Estimated by a model fitted to DFT

## silicon, Cd in interstitial configuration in charge state +1
ML-r2SCAN results
migration enthalpy: 0.64 eV

## YF3, N(i)(-1), orthorhombic
ML-r2SCAN results
hopping barrier for long-range diffusion: 0.83 eV

## hexagonal La2O3 in P-3m1, vanadium interstitial migration, q=+3
ML-r²SCAN results
migration barrier: 1.61 eV

## MgO, Ba atom at an interstitial site carrying total charge +2, rock-salt
ML-estimated r2SCAN results
long-range migration barrier: 2.43 eV

## wurtzite AlN, Sr substituting Al and migrating via a Al vacancy carrying total charge -4
estimated HSE06 results
migration barrier: 3.01 eV

## zinc-blende InP, Se in interstitial configuration, q = +2
ML-estimated r2SCAN results
migration energy: 1.21 eV

## crystalline InGaZnO4, with Ga and Zn ordered in rows, mobile interstitial Ta in charge state +1
ML-estimated HSE06 results
migration barrier: 1.04 eV

## ZnSe, -1 state of Y(Zn) diffusing via V(Zn), zinc-blende
ML-r2SCAN results
rate-limiting migration barrier: 1.66 eV

## GaP in F-43m, Hf_int in the +1 charge state, zinc-blende
ML-predicted HSE06 results
activation energy for migration: 1.99 eV

## Y3Al5O12, C interstitial in the +4 charge state, garnet
ML-estimated r2SCAN results
migration barrier: 1.44 eV

## Y2O3, Pt_i in the +1 charge state, bixbyite
ML-estimated HSE06 results
migration barrier: 1.25 eV

## GaN, substitutional Cu on the Ga sublattice diffusing with a Ga vacancy carrying total charge -4, wurtzite
ML-r2SCAN results
migration barrier: 2.05 eV

## rhombohedral lithium metatantalate, interstitial vanadium diffusion, q = +5
ML-DFT (r2SCAN) results
migration barrier: 3.04 eV

## CdTe in F-43m, S migration by the vacancy mechanism, zinc-blende, on Te's site, paired with a vacancy of Te, charge +2
estimated HSE06 results
energy barrier for diffusion (excluding formation): 1.13 eV

## C in Fd-3m, 0 state of Cd_int, diamond-cubic
surrogate r2SCAN results
migration barrier: 4.49 eV

## HfO2 in P21/c, interstitial Re atoms in charge state +1, monoclinic
ML-HSE06 results
diffusion barrier: 3.33 eV